Estimated by a model fitted to DFT

At the surrogate r²SCAN+rVV10 level, a Ru (0001)/Ta2B (101) stack shows a work of separation of 5.36 J m-2.

According to surrogate r²SCAN+rVV10, Pm-3m AuZn(110) on Fddd Sc2S3(001) (remark: this method failed a lab check: work of separation) has a work of separation of 0.95 J m-2.

At the surrogate r²SCAN+rVV10 level, an Al (111)/GaPO4 (0001) stack (remark: this method failed a lab check: work of separation) shows a work of separation of 2.16 J m-2.

At the surrogate r²SCAN+rVV10 level, Pm-3n Nb3Sn(111) on F-43m GaP(111)B (remark: this method failed a lab check: work of separation) shows a work of separation of 3.1 J m-2.

At the surrogate r²SCAN+rVV10 level, a Zr3GeO8 (101)/Ag3PS4 (100) stack shows a work of separation of 0.94 J m-2.

According to surrogate r²SCAN+rVV10, a Nb2GaC (0001)/PrHg (100) stack has a work of separation of 3.06 J m-2.

According to surrogate r²SCAN+rVV10, an InTaO4 (010)/cubic ZrO2 (110) stack has a work of separation of 1.77 J m-2.

According to surrogate r²SCAN+rVV10, an Ir3Si4 (100)/PtGe (101) stack has a work of separation of 2.83 J m-2.